Machine-learning estimates, not calculations

monoclinic hafnium(IV) oxide (No. 14), Sn<sub>Hf</sub>-Na<sub>Hf</sub> pair by ML-estimated HSE06 → binding energy E<sub>b</sub> for neutral pair from neutral constituents (> 0 is attractive) 0.31 eV
4H-carborundum, Cu<sub>i</sub> diffusion, q = -1 by ML-predicted r²SCAN → migration barrier 1.51 eV